Machine-learning estimates, not calculations

Pnma PtGe(101) on Pm-3m Fe4N(110); ML-r2SCAN+rVV10; work of separation: 3.61 J/m²
Fm-3m LaSb(100) on a P2₁/c ZrO₂(11-1) substrate; ML-r2SCAN+rVV10 (remark: this method failed a lab check: work of separation); work of separation: 0.81 J/m²
P2₁/c Pt₅Se₄(001) on a Cmcm LaRh(010) substrate; ML-r2SCAN+rVV10; work of separation: 2.04 J/m²
Cmcm TaB(111) on an I4/mcm W₅Si₃(110) substrate; ML-r2SCAN+rVV10; work of separation: 4.65 J/m²
Fm-3m Cu(100) on a P-3m1 MgAl₂C₂(10-11) substrate; ML-r2SCAN+rVV10 (remark: this method failed a lab check: work of separation); work of separation: 2.01 J/m²
Fm-3m Co₂FeAl(111) on a Pnma LaInO₃(001) substrate; ML-r2SCAN+rVV10 (remark: this method failed a lab check: work of separation); work of separation: 2.21 J/m²
P6/mmm YGa₂(10-11) on a P4/mmm TiAl(001) substrate; ML-r2SCAN+rVV10; work of separation: 3.21 J/m²
Sc(0001) on ZrO2(001) (baddeleyite structure); ML-r2SCAN+rVV10 (remark: this method failed a lab check: a work of adhesion's change between two substrates); work of separation: 2.68 J/m²